Surrogate-model predictions

When a film of B2 YAg(100) on cubic HfW2(110) is calculated with ML-r²SCAN+rVV10, the interface separation energy is 3.66 J m⁻².
We ran ML-r²SCAN+rVV10 on a film of tetragonal K2PdCl4(100) on cubic GaP(111)B and found that its interface separation energy is 0.32 J m⁻².
When a film of orthorhombic V3B4(001) on hexagonal V2AlC(0001) is calculated with ML-r²SCAN+rVV10, the interface separation energy is 5.23 J m⁻².
We ran ML-r²SCAN+rVV10 on a film of antiperovskite Ti3AlN(100) on cubic CaS(100) (remark: this method failed a lab check: work of separation) and found that its interface separation energy is 1.34 J m⁻².
We ran ML-r²SCAN+rVV10 on Fdd2 Au2O3(010) on I4/mcm Ba3SiO5(110) and found that its interface separation energy is 2.3 J m⁻².
We ran ML-r²SCAN+rVV10 on a film of tetragonal Ta2Si(101) on stannite Ag2ZnSnS4(110) (remark: this method failed a lab check: work of separation) and found that its interface separation energy is 2.51 J m⁻².
We ran ML-r²SCAN+rVV10 on a film of tetragonal FePt(101) on rhombohedral CsICl2(10-11) (remark: this method failed a lab check: work of separation) and found that its interface separation energy is 1.42 J m⁻².
We ran ML-r²SCAN+rVV10 on a film of hexagonal Sr(10-11) on fcc Cu(110) and found that its interface separation energy is 1.99 J m⁻².
When a film of cubic SrTl(111) on rhombohedral Ni3S2(10-11) is calculated with ML-r²SCAN+rVV10, the interface separation energy is 1.46 J m⁻².
We ran ML-r²SCAN+rVV10 on a film of cubic Xe(111) on rhombohedral RbSmS2(0001) and found that its interface separation energy is 0.12 J m⁻².
When a film of L10 MnPt(001) on P-AuBr(001) is calculated with ML-r²SCAN+rVV10 (remark: this method failed a lab check: work of separation), the interface separation energy is 1.11 J m⁻².
When I4/mmm Sr3Ti2O7(001) on Pnnm FeP2(101) is calculated with ML-r²SCAN+rVV10, the interface separation energy is 1.17 J m⁻².
We ran ML-r²SCAN+rVV10 on a film of hexagonal Ru(10-10) on rock-salt CdO(100) (remark: this method failed a lab check: work of separation) and found that its interface separation energy is 1.88 J m⁻².
When a film of bcc W(110) on cubic ScNiSb(110) is calculated with ML-r²SCAN+rVV10 (remark: this method failed a lab check: work of separation), the interface separation energy is 3.75 J m⁻².
We ran ML-r²SCAN+rVV10 on a film of rhombohedral ZnCO3(10-14) on cubic KBr(100) and found that its interface separation energy is 0.37 J m⁻².
We ran ML-r²SCAN+rVV10 on Pm-3m VIr3(100) on Pm-3m SmRh(110) and found that its interface separation energy is 4.22 J m⁻².
When a film of cubic LaH2(111) on hexagonal Ti(10-11) is calculated with ML-r²SCAN+rVV10, the interface separation energy is 2.16 J m⁻².
We ran ML-r²SCAN+rVV10 on a film of D0a TaNi3(010) on tetragonal PbF4(001) (remark: this method failed a lab check: work of separation) and found that its interface separation energy is 6.22 J m⁻².
When a film of orthorhombic FeAl3Si2(100) on orthorhombic CsCuO(110) is calculated with ML-r²SCAN+rVV10 (remark: this method failed a lab check: work of separation), the interface separation energy is 0.45 J m⁻².
We ran ML-r²SCAN+rVV10 on a film of hexagonal ZrB2(11-20) on rock-salt NdTe(100) and found that its interface separation energy is 1.9 J m⁻².
We ran ML-r²SCAN+rVV10 on a film of cubic CoAl(100) on cubic InSb(100) (remark: this method failed a lab check: work of separation) and found that its interface separation energy is 3.6 J m⁻².
When Fm-3m Ir(100) on R-3m CuInO2(11-20) is calculated with ML-r²SCAN+rVV10 (remark: this method failed a lab check: work of separation), the interface separation energy is 2.13 J m⁻².
We ran ML-r²SCAN+rVV10 on a film of cubic HfN(100) on monoclinic Al2O3(100) (remark: this method failed a lab check: work of separation) and found that its interface separation energy is 0.77 J m⁻².
We ran ML-r²SCAN+rVV10 on a film of tetragonal YB4(001) on tetragonal Ba3SiO5(001) (remark: this method failed a lab check: work of separation) and found that its interface separation energy is 2.22 J m⁻².